formula & space group & system & theory & result \\
\hline
Sr$_{4}$N$_{2}$ClF & R-3m & - & ML-r2SCAN+SOC & r²SCAN bandgap including SOC 2.01 eV \\
Be$_{2}$Co$_{9}$Cu & P4/mmm & - & ML-DFT-r2SCAN & longitudinal wave speed c$_{L}$ 5.95 km/s \\
Tl$_{2}$O$_{3}$ (thallium sesquioxide) & Pna2$_{1}$ & 300 K & ML-r2SCAN+U & κ$_{L}$ 2.31 W/m·K \\
Rb2NaInN2 & Ibam & - & ML-DFT-HSE06 & estimated electronic band gap E$_{g}$ with SOC included 1.89 eV \\
MgCdSn$_{2}$P$_{4}$ & I-4 & 300 K & ML-r2SCAN+rVV10 & phonon thermal conductivity κ$_{ph}$ in grains of size 100 nm 5.1 W/m·K \\
CaHf$_{3}$O$_{4}$F$_{6}$ & Fm-3m & 300 K & ML-DFT-r2SCAN & coherences' conductivity κ$_{C}$ as a percentage of total lattice thermal conductivity 16.7 \\
Pt$_{2}$NiCa & P4/mmm & - & ML-DFT-r2SCAN & A$_{U}$ 0.41 \\
CeMg$_{6}$Zr$_{2}$Pd$_{3}$ & C2/m & - & ML-DFT-r2SCAN & imaginary part of the interband dielectric function at 0.5 eV 80 \\